Bi (0001) on a ZnGa2O4 (001) (spinel type) substrate / ML-r2SCAN+rVV10 (remark: this method failed a lab check) / work of interfacial separation per unit area 0.5 J/m²
Ru(0001) on KBr(110) (rock salt structure) / ML-r2SCAN+rVV10 (remark: this method failed a lab check) / work of interfacial separation per unit area 0.6 J/m²
Pb (111) on a Sr-terminated SrHfO3 (101) (orthorhombic perovskite type) substrate / ML-r2SCAN+rVV10 (remark: this method failed a lab check) / work of interfacial separation per unit area 0.6 J/m²
Tl (0001) on a B-terminated ReB2 (0001) (rhenium diboride type) substrate / ML-r2SCAN+rVV10 (remark: this method failed a lab check) / work of interfacial separation per unit area 1.0 J/m²
Cu3Au (111) on a B-terminated ScB2 (11−21) (aluminium diboride type) substrate / ML-r2SCAN+rVV10 (remark: this method failed a lab check) / work of interfacial separation per unit area 3.3 J/m²
Ir (001) on a Sn-terminated Zr2SnC (0001) (211 MAX type) substrate / ML-r2SCAN+rVV10 (remark: this method failed a lab check) / work of interfacial separation per unit area 4.4 J/m²
Hf(0001) on YF3(111) (β-YF3 structure) / ML-r2SCAN+rVV10 (remark: this method failed a lab check) / work of interfacial separation per unit area 1.2 J/m²
Ga (010) on a RuO2 (100) (rutile type) substrate / ML-r2SCAN+rVV10 (remark: this method failed a lab check) / work of interfacial separation per unit area 2.3 J/m²
NiAl(110) on TaSi2(0001) (C40 structure) / ML-r2SCAN+rVV10 (remark: this method failed a lab check) / work of interfacial separation per unit area 3.7 J/m²
RuAl (110) on a Ti-terminated Ti2SnC (0001) (211 MAX type) substrate / ML-r2SCAN+rVV10 (remark: this method failed a lab check) / work of interfacial separation per unit area 5.0 J/m²
Mg (0001) on a Ca-terminated CaZrO3 (010) (orthorhombic perovskite type) substrate / ML-r2SCAN+rVV10 (remark: this method failed a lab check) / work of interfacial separation per unit area 0.8 J/m²
Nb(110) on BN(110) (zinc blende structure) / ML-r2SCAN+rVV10 (remark: this method failed a lab check) / work of interfacial separation per unit area 2.8 J/m²
AgMg (110) on a MoB2 (01−12) (rhombohedral MoB2 type) substrate / ML-r2SCAN+rVV10 (remark: this method failed a lab check) / work of interfacial separation per unit area 2.5 J/m²
Cr (110) on a Sn-terminated SrSnO3 (010) (orthorhombic perovskite type) substrate / ML-r2SCAN+rVV10 (remark: this method failed a lab check) / work of interfacial separation per unit area 3.0 J/m²
Ag (001) on a Co-terminated CoSi (111) (FeSi type) substrate / ML-r2SCAN+rVV10 (remark: this method failed a lab check) / work of interfacial separation per unit area 2.3 J/m²
Cu (111) on a VN (001) (rock salt type) substrate / ML-r2SCAN+rVV10 (remark: this method failed a lab check) / work of interfacial separation per unit area 1.8 J/m²
Pb (001) on a TiO2 (101) (rutile structure) substrate / ML-r2SCAN+rVV10 (remark: this method failed a lab check) / work of interfacial separation per unit area 0.5 J/m²
Sn (100) on a La-terminated La2SiO5 (010) (X1 oxyorthosilicate type) substrate / ML-r2SCAN+rVV10 (remark: this method failed a lab check) / work of interfacial separation per unit area 0.6 J/m²
Al3Sc (111) on a SrO-terminated SrTiO3 (001) (cubic perovskite type) substrate / ML-r2SCAN+rVV10 (remark: this method failed a lab check) / work of interfacial separation per unit area 1.0 J/m²
Pd (111) on a TiC (001) (rock salt type) substrate / ML-r2SCAN+rVV10 (remark: this method failed a lab check) / work of interfacial separation per unit area 3.2 J/m²
Pt (001) on a Ta-terminated Ta2N (0001) (ε-Fe2N type) substrate / ML-r2SCAN+rVV10 (remark: this method failed a lab check) / work of interfacial separation per unit area 6.4 J/m²
Ga (010) on a Ti2N (111) (anti-rutile type) substrate / ML-r2SCAN+rVV10 (remark: this method failed a lab check) / work of interfacial separation per unit area 2.2 J/m²
CuZn (110) on a Sc2Si2O7 (111) (thortveitite type) substrate / ML-r2SCAN+rVV10 (remark: this method failed a lab check) / work of interfacial separation per unit area 0.7 J/m²
Os (0001) on a NbSi2 (0001) (C40 type) substrate / ML-r2SCAN+rVV10 (remark: this method failed a lab check) / work of interfacial separation per unit area 5.3 J/m²